ML estimates for materials that may not exist (not first-principles results):

Within ML-r2SCAN, neutral V(Al) in Al-Zn-Co-Ag compound Al3Zn3Co2Ag [I4/mmm] (Al-rich regime) is found to have a change in net magnetisation of 0.00 μ_B.

Within ML-r²SCAN+U, neutral V(O) in CuSi2O5 [P2/m] (O-rich regime) is found to have a change in net magnetisation of 0.00 μ_B.